Estimates from a network trained on simulations for materials that may not exist (not first-principles results)

Formula	Space group	System	Theory	Result
ordered Mg$_{0.25}$Zn$_{0.75}$	R$\bar{3}$m, rhombohedral	neutral vacancy on the Zn sublattice (VZn), Zn-rich	ML-DFT (r2SCAN)	formation energy 0.44 eV
interface between CoAl and AlN(0001)	-	-	ML-DFT (r2SCAN)	interface energy 2.24 J/m²